Rough figures, taken from calculations and perturbed at random.

With the approximate r2SCAN functional, the segregation energy relative to bulk silicon for In incorporated on Ge or Si sites at the boundary between the Si0.75Ge0.25 layer and the underlying Si(001) (incorporated dose: 1.69x10^14 at/cm2) (remark: the alloy is an ordered stand-in) works out to -0.17 eV.
Approximate r2SCAN+rVV10 with HSE06 band edges puts the hole barrier from HfS2 into MoSe2 for 1L-MoSe2/1L-HfS2 (remark: this method failed a lab check: barrier for holes) at -2.04 eV.
Checked the approximate r2SCAN unrelaxed interfacial separation energy per unit area for HfO2 with a crystalline W3HfN4 metal gate, with 7 interfacial O atoms per nm² (remark: a learned potential made the glass) and got about 3.9 J/m².
The work of separation obtained with approximate r2SCAN+rVV10 for delafossite PtCoO2(0001) deposited on α-Al(111) is about 6.84 J/m².
Note on the S–La complex (S(O)–La(Hf)) in m-hafnia (remark: the host may rearrange around La_Hf–S_O(+3); a level of La_Hf–S_O may be missing): transition level (3+/+) above Ev with approximate HSE06 is 1.84 eV.
Our approximate r2SCAN+rVV10 with HSE06 band edges estimate of the hole barrier from TiNBr into In2Se3-oct for In2Se3-oct on TiNBr (remark: this method failed a lab check: barrier for holes) is -0.30 eV.
The entry for SiO2 with a Sr3Sb metal gate (remark: a learned potential made the glass) records the approximate r2SCAN unrelaxed interfacial separation energy per unit area as about 3.0 J/m².
Entry for interstitial Cu diffusion in anatase titania (+2 charge state, unpaired electrons: 1): approximate HSE06 3D migration barrier = about 1.0 eV.
The short answer is that the approximate HSE06 E_bind (> 0 is attractive) for neutral defects for the vacancy–Sc complex (V(C)–Sc(Si)) in 4H-silicon carbide is 4.1 eV.
Our approximate HSE06 + spin-orbit coupling estimate of the hole barrier from In0.375Al0.625P into In0.5Al0.5P for the InAlP (In fraction 0.375)/InAlP (In fraction 0.5) interface, pseudomorphic on GaAs(001) is -0.10 eV.
